Crystal; Symmetry; Case; Theory; Remark; Energy of formation for net charge 0 with the electron chemical potential at the VBM [eV]
SrZnPF; #129; Sr-site Pt, growth conditions giving the lowest defect formation energy; ML-r²SCAN with HSE06 band edges; further charges may be stable; 2.81